Machine-learning estimates, not calculations

The 1NN complex of Cu at an interstitial site with the Ga_Si substitutional defect in zinc-blende SiGe (an ordered alloy) was studied in surrogate HSE06, where its binding energy at E_F = the valence band's top equals 0.48 eV. A nearest-neighbor pair of a H atom at an interstitial site and S on the C site in zinc-blende SiC was studied in ML-HSE06, where its binding energy (positive if they attract) (S_C(+2) + H_i(-1) → S_C–H_i(+1)) equals 1.44 eV. Ag on Ga's site next to Mn on Ga's site in wurtzite GaN was studied in surrogate HSE06, where its defect-pair binding energy for Ag_Ga(0) + Mn_Ga(+1) → Ag_Ga–Mn_Ga(+1) equals 0.9 eV. A nearest-neighbor pair of a Na atom at an interstitial site and a vacancy on the In site in bixbyite In2O3 was studied in ML-predicted HSE06, where its binding energy, neutral complex from neutral partners equals 1.73 eV. Within ML-estimated HSE06, the nearest-neighbour configuration of As substituting for Hf and an empty Hf lattice site in hafnon, HfSiO4 is found to have a charge-conserving binding energy for As_Hf(+1) + v_Hf(-4) → As_Hf–v_Hf(-3) of 1.68 eV. Fe replacing an Al atom next to a Mg_Al substitution in wurtzite AlN in P63mc was studied in estimated HSE06, where its binding energy with pair and constituents neutral equals 0.5 eV. Within ML-estimated HSE06, Ag on the Ge site next to substitutional Sb on the Ge sublattice in germanium is found to have a binding energy with the Fermi level at mid-gap of 0.66 eV. A complex of B substituting for Hf and Li in place of one Hf atom in polar orthorhombic HfO2 was studied in ML-HSE06, where its energy released by the reaction B_Hf(+1) + Li_Hf(0) → B_Hf–Li_Hf(+1) equals 1.72 eV.